Surrogate-model predictions

Crystal & System & Theory & Remark & 0/-1 ionization level above the VBM [eV] \\
\hline
monoclinic HfO2 & 1NN complex of a single Nb atom replacing Hf with Ta at a site normally held by Hf & ML-estimated HSE06 & shallow levels aren't counted & 4.75 \\